# Machine-learning estimates for known or invented materials (not first-principles results)

| Compound | Symmetry | Functional | Vacuum work function [eV] |
|---|---|---|---|
| Ba1 Rh2 Sn2(10-13) slab | P-3m1 | ML-r2SCAN | 3.41 |